Estimates, from a fitted model

Each compound, then its ML-estimated band gap [electronvolts]
AgSbP2Se6 | 1.67
FeBiS2.85Mo0.15O9 | 2.39
Cs2Sn3Bi0.5Sb1.5S10 | 2.10
Cs2V4Ni4O15 | 2.06
Mg2Si0.94Ge0.06Se4 | 2.76
Tl2In2GeSe5 | 1.62
Mn0.1Ga1.9O3 | 4.39
AlNbPb2O6 (#221) | 3.19